A fitted model's guesses for materials that may not exist

Compound  Method  Remark  Result
Zn0.25Mg0.75S0.625Te0.375/In0.8125Ga0.1875As0.4375P0.5625 on InP(110)  ML-HSE06 + SOC  this method failed a lab check  valence band offset ΔEv (positive if lower in In0.8125Ga0.1875As0.4375P0.5625) -0.69 eV
GaSb/GaAs on Al0.125Ga0.875Sb(001)  ML-HSE06 + SOC  this method failed a lab check  valence band offset ΔEv (positive if lower in GaAs) 0.21 eV
ZnS0.0625Te0.9375/AlSb on GaAs0.125Sb0.875(110)  ML-HSE06 + SOC  this method failed a lab check  valence band offset ΔEv (positive if lower in AlSb) -0.56 eV
In0.375Ga0.625As/Al0.8125Ga0.1875As0.75Sb0.25 on InP(110)  ML-HSE06 + SOC  this method failed a lab check  valence band offset ΔEv (positive if lower in Al0.8125Ga0.1875As0.75Sb0.25) 0.12 eV
InAs0.5625P0.4375/In0.9375Al0.0625As on GaSb(001)  ML-HSE06 + SOC  this method failed a lab check  valence band offset ΔEv (positive if lower in In0.9375Al0.0625As) -0.08 eV
Zn0.6875Cd0.3125Te/Cd0.6875Mg0.3125Se on InSb(001)  ML-HSE06 + SOC  this method failed a lab check  valence band offset ΔEv (positive if lower in Cd0.6875Mg0.3125Se) 0.76 eV
GaAs/In0.5Ga0.5As0.125P0.875 on GaP(001)  ML-HSE06 + SOC  this method failed a lab check  valence band offset ΔEv (positive if lower in In0.5Ga0.5As0.125P0.875) 0.39 eV
In0.5625Ga0.4375P/In0.8125Ga0.1875As0.3125P0.6875 on GaAs(001)  ML-HSE06 + SOC  this method failed a lab check  valence band offset ΔEv (positive if lower in In0.8125Ga0.1875As0.3125P0.6875) -0.33 eV
Zn0.625Cd0.375Se0.4375Te0.5625/In0.4375Al0.5625Sb on GaSb(001)  ML-HSE06 + SOC  this method failed a lab check  valence band offset ΔEv (positive if lower in In0.4375Al0.5625Sb) -0.88 eV
GaAs0.5Sb0.5/InP on In0.0625Ga0.9375Sb(110)  ML-HSE06 + SOC  this method failed a lab check  valence band offset ΔEv (positive if lower in InP) 0.69 eV
Al0.0625Ga0.9375As0.5Sb0.5/In0.1875Al0.8125As0.6875Sb0.3125 on GaSb(110)  ML-HSE06 + SOC  this method failed a lab check  valence band offset ΔEv (positive if lower in In0.1875Al0.8125As0.6875Sb0.3125) 0.40 eV
In0.25Al0.625Ga0.125As0.0625Sb0.9375/InAs0.75Sb0.25 on InP(110)  ML-HSE06 + SOC  this method failed a lab check  valence band offset ΔEv (positive if lower in InAs0.75Sb0.25) 0.17 eV
In0.8125Ga0.1875As/Al0.75Ga0.25Sb on InP(001)  ML-HSE06 + SOC  this method failed a lab check  valence band offset ΔEv (positive if lower in Al0.75Ga0.25Sb) -0.48 eV
In0.3125Ga0.6875As/Al0.5625Ga0.4375As0.6875Sb0.3125 on Zn0.875Cd0.125Se(001)  ML-HSE06 + SOC  this method failed a lab check  valence band offset ΔEv (positive if lower in Al0.5625Ga0.4375As0.6875Sb0.3125) -0.10 eV
Al0.9375Ga0.0625As0.25P0.75/Al0.1875Ga0.8125As0.8125P0.1875 on AlP(001)  ML-HSE06 + SOC  this method failed a lab check  valence band offset ΔEv (positive if lower in Al0.1875Ga0.8125As0.8125P0.1875) -0.84 eV
Al0.25Ga0.75As/AlSb on GaSb(001)  ML-HSE06 + SOC  this method failed a lab check  valence band offset ΔEv (positive if lower in AlSb) 0.01 eV
Zn0.6875Mg0.3125Se/GaAs on GaP0.8125Sb0.1875(110)  ML-HSE06 + SOC  this method failed a lab check  valence band offset ΔEv (positive if lower in GaAs) -1.19 eV
In0.4375Al0.375Ga0.1875As/Zn0.1875Mg0.8125Se on InP(001)  ML-HSE06 + SOC  this method failed a lab check  valence band offset ΔEv (positive if lower in Zn0.1875Mg0.8125Se) 1.49 eV
Zn0.75Mg0.25Se/Si on InP(001)  ML-HSE06 + SOC  this method failed a lab check  valence band offset ΔEv (positive if lower in Si) -1.05 eV
GaN/Mg0.375Zn0.625O on GaN(0001)  ML-HSE06 + SOC  this method failed a lab check  valence band offset ΔEv (positive if lower in Mg0.375Zn0.625O) 0.26 eV
In0.5625Ga0.4375As0.5P0.5/In0.0625Ga0.9375As0.625Sb0.375 on GaAs(001)  ML-HSE06 + SOC  this method failed a lab check  valence band offset ΔEv (positive if lower in In0.0625Ga0.9375As0.625Sb0.375) -0.66 eV
In0.75Al0.25As0.5625P0.4375/GaAs0.4375P0.5625 on GaAs(001)  ML-HSE06 + SOC  this method failed a lab check  valence band offset ΔEv (positive if lower in GaAs0.4375P0.5625) 0.04 eV
Al0.125Ga0.875As0.4375Sb0.5625/Zn0.4375Cd0.5625S0.4375Se0.5625 on GaAs(001)  ML-HSE06 + SOC  this method failed a lab check  valence band offset ΔEv (positive if lower in Zn0.4375Cd0.5625S0.4375Se0.5625) 1.66 eV
In0.0625Al0.9375As0.6875P0.3125/In0.0625Al0.3125Ga0.625P on Zn0.5625Cd0.4375Se(001)  ML-HSE06 + SOC  this method failed a lab check  valence band offset ΔEv (positive if lower in In0.0625Al0.3125Ga0.625P) -0.16 eV